Predictions of a model fitted to DFT for possibly hypothetical materials (not first-principles results):

ZrB12 on GaN(0001) / ML-r2SCAN with HSE06 band edges (remark: this method failed a lab check) / Schottky barrier Φ_n 1.4 eV
RhSb on InP(110) / ML-r2SCAN with HSE06 band edges (remark: this method failed a lab check) / Schottky barrier Φ_n 0.4 eV
V3Si/AlGaN2 (000-1) Schottky contact / ML-r2SCAN with HSE06 band edges (remark: this method failed a lab check) / Schottky barrier Φ_n 1.7 eV
Ti2N/Si (001) Schottky contact, with segregated B / ML-r2SCAN with HSE06 band edges (remark: this method failed a lab check) / Schottky barrier Φ_n 0.4 eV